Estimated by a model fitted to DFT

Co2AlSi2(11-20) deposited on Al(110)
functional: ML-predicted r2SCAN+rVV10
interface separation energy: 2.26 J m⁻²

Rh(001) on HfN(001) (rock salt structure)
functional: ML-predicted r2SCAN+rVV10
remark: this method has passed no lab check, and failed one on pairs that react
work of interfacial separation per unit area: 4.42 J m⁻²

Pd13Te3(111) deposited on Mg3Sb2(0001)
functional: ML-predicted r2SCAN+rVV10
remark: this method failed a lab check: work of separation
interface separation energy: 2.62 J m⁻²

cubic GeTe(100) deposited on PrN(100)
functional: ML-predicted r2SCAN+rVV10
interface separation energy: 0.74 J m⁻²

MoC(11-20) deposited on TaO2(110)
functional: ML-predicted r2SCAN+rVV10
interface separation energy: 2.12 J m⁻²

Nb5Si3(101) deposited on BaAg5(11-21)
functional: ML-predicted r2SCAN+rVV10
interface separation energy: 2.51 J m⁻²

CoSi2(110) deposited on AgCuS(010)
functional: ML-predicted r2SCAN+rVV10
remark: this method failed a lab check: work of separation
interface separation energy: 1.95 J m⁻²

MgAu(111) deposited on Bi2In4S9(100)
functional: ML-predicted r2SCAN+rVV10
remark: this method failed a lab check: work of separation
interface separation energy: 0.85 J m⁻²

RbLuSe2(11-20) deposited on SrSi6N8(010)
functional: ML-predicted r2SCAN+rVV10
interface separation energy: 0.8 J m⁻²

Pm-3m MgPd(100) on P63/mmc Ti(10-10)
functional: ML-predicted r2SCAN+rVV10
interface separation energy: 4.1 J m⁻²

HoHg(110) deposited on BaAg2(011)
functional: ML-predicted r2SCAN+rVV10
interface separation energy: 1.43 J m⁻²

Rh(110) deposited on TaNi2(110)
functional: ML-predicted r2SCAN+rVV10
interface separation energy: 5.13 J m⁻²

HoHg(100) deposited on tetragonal GeO2(100)
functional: ML-predicted r2SCAN+rVV10
remark: this method failed a lab check: work of separation
interface separation energy: 4.03 J m⁻²

RuB2(001) deposited on ZnSnF6(11-20)
functional: ML-predicted r2SCAN+rVV10
remark: this method failed a lab check: work of separation
interface separation energy: 1.44 J m⁻²

cubic GaN(100) deposited on ZnSnSb2(100)
functional: ML-predicted r2SCAN+rVV10
interface separation energy: 2.48 J m⁻²

film of Ir(111) on MnP-type NiGe(011)
functional: ML-predicted r2SCAN+rVV10
remark: this method has passed no lab check, and failed one on pairs that react
work of interfacial separation per unit area: 3.11 J m⁻²

FeP2(101) deposited on Ba2PdF6(100)
functional: ML-predicted r2SCAN+rVV10
interface separation energy: 0.97 J m⁻²

ZrSi(010) deposited on SrCuAs(10-10)
functional: ML-predicted r2SCAN+rVV10
remark: this method failed a lab check: work of separation
interface separation energy: 1.35 J m⁻²

FeNi3(100) deposited on NiAs(10-11)
functional: ML-predicted r2SCAN+rVV10
interface separation energy: 3.72 J m⁻²

Ba3P4(110) deposited on CuScS2(11-20)
functional: ML-predicted r2SCAN+rVV10
interface separation energy: 1.15 J m⁻²

P63mc MoN(10-10) on Fm-3m SrO(100)
functional: ML-predicted r2SCAN+rVV10
remark: this method failed a lab check: work of separation
interface separation energy: 0.83 J m⁻²

In(110) deposited on NdHg(100)
functional: ML-predicted r2SCAN+rVV10
interface separation energy: 2.2 J m⁻²

Im-3m V(110) on Pm-3m VIr3(110)
functional: ML-predicted r2SCAN+rVV10
interface separation energy: 6 J m⁻²

Fm-3m Ag(111) on Pnma Ni3B(001)
functional: ML-predicted r2SCAN+rVV10
interface separation energy: 2.76 J m⁻²